Estimated by a model fitted to DFT

When Se on the C sublattice in the first coordination shell of one Se atom in place of a host Si atom in 4H-SiC is calculated with surrogate HSE06 (remark: shallow levels aren't counted), the (+4/+2) level measured from the valence band maximum is 0.53 eV.
When interstitial Re diffusion in HfO2 [P21/c] (monoclinic, charge +2) is calculated with ML-estimated r2SCAN, the migration enthalpy is 3.22 eV.
When the As-on-Al substitution and Cl at an interstitial site on neighbouring sites in α-Al2O3 is calculated with surrogate HSE06, the stabilization energy of the pair in As_Al(+2) + Cl_i(+1) → As_Al–Cl_i(+3) is -0.56 eV.
We ran ML-predicted HSE06 on the As_N substitutional defect directly beside Ca substituting for Al in wurtzite AlN [P63mc] and found that its energy released by the reaction As_N(+3) + Ca_Al(+1) → As_N–Ca_Al(+4) is 2.55 eV.